Estimates for ideal, clean interfaces

According to ML-r²SCAN+rVV10, P-4m2 AlInP2(100) [zincblende (110)] on a Fm-3m Ba2MgWO6(100) substrate has a work of interfacial separation of 1.1 J/m^2.